Estimates from a network trained on simulations for real and hypothetical materials

Calculations on CoHf3O6 (space group P2/m) with ML-r²SCAN+U yield an estimated ∂Eg/∂(ln V) of 0.69 eV. With ML-r²SCAN+rVV10, we obtain for Cs2Nb3Cl9 (space group C2/m) an estimated ∂Eg/∂(ln V) of 0.52 eV. With ML-r²SCAN+rVV10, we obtain for AgIn2TaSe4 (space group P-42m) an estimated ∂Eg/∂(ln V) of 2.77 eV. With ML-r²SCAN+U, we obtain for LiMn4O8 (space group Pc) an estimated ∂Eg/∂(ln V) of 0.39 eV. With ML-r2SCAN, we obtain for Al3V4GaO16 (space group C2) an estimated ∂Eg/∂(ln V) of -1.05 eV. Calculations on Si7H4AgNO2S2 (space group P2_1/c) with ML-r²SCAN+rVV10 yield an estimated ∂Eg/∂(ln V) of 1.87 eV. Calculations on Ca2NiYO6 (space group P2_1/c) with ML-r2SCAN yield an estimated ∂Eg/∂(ln V) of -0.49 eV. Calculations on SrIn2Si2GeP8 (space group Aem2) with ML-r²SCAN+rVV10 yield an estimated ∂Eg/∂(ln V) of 1.06 eV. With ML-r2SCAN, we obtain for Sr2Mg5Si8O22F2 (space group C2/m) an estimated ∂Eg/∂(ln V) of -5.11 eV. Calculations on CaLi2F6 (space group P21/m) with ML-r2SCAN yield an estimated ∂Eg/∂(ln V) of 0.35 eV. With ML-r²SCAN+U, we obtain for PtCoP4O12 (space group C2/c) an estimated ∂Eg/∂(ln V) of 0.15 eV. With ML-r2SCAN, we obtain for Ca2PO3As (space group Pnma) an estimated ∂Eg/∂(ln V) of -1.36 eV.